Hf (0001) coating on SrHfO$_{3}$ (001) (orthorhombic perovskite structure) | ML-r²SCAN+rVV10 with HSE06 band edges | n-type Schottky barrier 1.05 eV
Sr (111) coating on HfSiO$_{4}$ (101) (zircon structure) | ML-r²SCAN+rVV10 with HSE06 band edges | n-type Schottky barrier 2.13 eV
Ni (111) coating on SrO (001) (rock salt structure) | ML-r²SCAN+rVV10 with HSE06 band edges | n-type Schottky barrier 2.36 eV
Zn (0001) coating on LaAlO$_{3}$ (10−14) (rhombohedral perovskite structure) | ML-r²SCAN+rVV10 with HSE06 band edges | n-type Schottky barrier 1.28 eV
CoAl (110) coating on LaOCl (001) (matlockite structure) | ML-r²SCAN+rVV10 with HSE06 band edges | n-type Schottky barrier 1.97 eV
TiN (001) coating on LaScO$_{3}$ (010) (orthorhombic perovskite structure) | ML-r²SCAN+rVV10 with HSE06 band edges | n-type Schottky barrier 2.09 eV
Ru(0001) on Y2Si2O7(111) (thortveitite structure) | ML-r²SCAN+rVV10 with HSE06 band edges | n-type Schottky barrier 2.48 eV
CuAu(101) on BeO(11−20) (wurtzite structure) | ML-r²SCAN+rVV10 with HSE06 band edges | n-type Schottky barrier 5.47 eV
CuPd(110) on ZnTiO3(10−14) (ilmenite structure) | ML-r²SCAN+rVV10 with HSE06 band edges | n-type Schottky barrier 1.66 eV
Rh (111) coating on MgF$_{2}$ (100) (rutile structure) | ML-r²SCAN+rVV10 with HSE06 band edges | n-type Schottky barrier 3.15 eV
Au (001) coating on Ca-terminated CaTiO$_{3}$ (010) (orthorhombic perovskite structure) | ML-r²SCAN+rVV10 with HSE06 band edges | n-type Schottky barrier 1.90 eV
Ta(110) on Ta2O5(111) (B-type pentoxide structure) | ML-r²SCAN+rVV10 with HSE06 band edges | n-type Schottky barrier 0.65 eV
Ni (001) coating on YOF (0001) (rhombohedral oxyfluoride structure) | ML-r²SCAN+rVV10 with HSE06 band edges | n-type Schottky barrier 2.98 eV
Al$_{3}$Sc (111) coating on LaAlO$_{3}$ (11−20) (rhombohedral perovskite structure) | ML-r²SCAN+rVV10 with HSE06 band edges | n-type Schottky barrier 1.13 eV
Li (110) coating on LaGaO$_{3}$ (010) (orthorhombic perovskite structure) | ML-r²SCAN+rVV10 with HSE06 band edges | n-type Schottky barrier 1.68 eV
Pb (111) coating on ZnGa$_{2}$O$_{4}$ (001) (spinel structure) | ML-r²SCAN+rVV10 with HSE06 band edges | n-type Schottky barrier 0.74 eV